## BaSeO4 (I41/a)
ML-r²SCAN results
estimated direct band gap: 4.86 eV